ML-r²SCAN+rVV10 gives non-crystalline Al₂O₃-ZnO-SiO₂-In₂O₃ (molar ratio 21.8:35.9:35.9:6.4) (remark: a learned potential made the glass) a Young's modulus of 98 GPa.

ML-r²SCAN+rVV10 gives non-crystalline Na₂O-HfO₂-La₂O₃ (molar ratio 29.8:58.2:12.1) (remark: a learned potential made the glass) a Young's modulus of 79 GPa.

ML-r²SCAN+rVV10 gives non-crystalline Si₀.₅₅Ca₀.₄₅O₀.₆₂N₀.₆₂ (remark: a learned potential made the glass) a Young's modulus of 111 GPa.

ML-r²SCAN+rVV10 gives amorphous Si55Ca35Y10 oxynitride with 20% N (remark: a learned potential made the glass) a Young's modulus of 92 GPa.

ML-r²SCAN+rVV10 predicts that non-crystalline Ge₅₈Te₂₄S₁₈ (remark: a learned potential made the glass) has a Young's modulus of 40 GPa.

ML-r²SCAN+rVV10 gives amorphous Sc79Y21 oxynitride with 48% N (remark: a learned potential made the glass) a Young's modulus of 136 GPa.

ML-r²SCAN+rVV10 gives non-crystalline B₅C₄₆H₄₁N₈ (ρ = 2.733 g/cm³) (remark: a learned potential made the glass) a Young's modulus of 461 GPa.

ML-r²SCAN+rVV10 gives non-crystalline BaO-La₂O₃-B₂O₃ (molar ratio 84.4:14.5:1.2) (remark: a learned potential made the glass) a Young's modulus of 42 GPa.